Estimates, from a fitted model

# ML-estimated enthalpy of formation from the elements [eV/atom]; ML-estimated volume per atom V₀ [Å³/atom]
monoclinic protactinium(V) fluoride (C2/c, no. 15) = -3.9, 15.06
Np2Al4Te6S5 = -1.1, 26.1
O$_{5}$Pa = -2.6, 14.73
Mo$_{13}$Np = 0.02, 16.16
Ni$_{3}$Th$_{2}$ = -0.45, 18.97
PuTi2O6 (C2/m) = -3.4, 12.14
At$_{2}$Cl$_{10}$Th$_{3}$ = -2.2, 29.3
Sb$_{3}$Th$_{5}$ = -0.9, 29.7